Calculated results with some random noise added

At the approximate HSE06 level, substitutional fluorine on the oxygen sublattice next to germanium at an yttrium site in bixbyite Y2O3 shows a stabilization energy of the pair in F_O(+1) + Ge_Y(+1) → F_O–Ge_Y(+2) of 0.19 eV. At the approximate HSE06 level, C on B's site next to Mg on B's site in h-BN in P63/mmc shows a binding energy of the complex formed via C_B(+1) + Mg_B(0) → C_B–Mg_B(+1) of 0.88 eV. At the approximate HSE06 level, the nearest-neighbour pair of an interstitial H atom and the Zn vacancy in crystalline InGaZnO4, with Ga and Zn ordered in rows (remark: the host may rearrange around v_Zn–H_i(+2); a lower state of v_Zn–H_i(+2) may be missing; the host may rearrange around v_Zn–H_i(+1)) shows a thermodynamic +2/+1 level above the valence band of -0.16 eV. At the approximate r2SCAN level, interstitial Ca atoms with charge +2 in Hf0.5Zr0.5O2 in hafnia's polar orthorhombic form, with Hf and Zr in alternate (001) planes (remark: r2SCAN's barrier changed by +0.34 eV from the smaller supercell to the larger, so it may not be converged in the cell's size) shows a long-range migration barrier (along [1 0 0]) of 2.66 eV. At the approximate HSE06 level, a nearest-neighbor pair of a C_O substitution and C replacing an O atom in β-Ga2O3 in C2/m shows a transition level above valence band (+2/+1) of 2.66 eV. At the approximate HSE06 level, the Sc_Ga-Si_Ga complex in wurtzite GaN in P63mc shows a complex binding energy with E_F at the valence band's top of 0.02 eV. At the approximate HSE06 level, antimony on the germanium site next to an extra, interstitial fluorine atom in diamond-cubic Ge shows a binding energy for E_F pinned at the valence band's top of 0.04 eV. At the approximate HSE06 level, In on Sn's site next to Zn on Sn's site in rutile SnO2 in P42/mnm shows a reaction energy gain for In_Sn(-1) + Zn_Sn(-1) → In_Sn–Zn_Sn(-2) of 0.07 eV.